Ba₇MgRu₁₆O₄₈ (space group No. 72) | ML-r2SCANh | static dielectric constant: 25.0
cubic SrMg(111)/tetragonal ZnGeP₂(110) interface | ML-r2SCAN+rVV10 with HSE06 band edges (remark: this method failed a lab check) | electron barrier: 0.97 eV
amorphous B64Si28Al8 oxynitride with 11% N | ML-r2SCAN+rVV10 (remark: a learned potential made the glass) | Young's modulus: 46.5 GPa
Zr8Si9P15N5 (space group P63/mcm), (11-22) surface | ML-r2SCAN meta-GGA | surface energy: 1.16 J/m²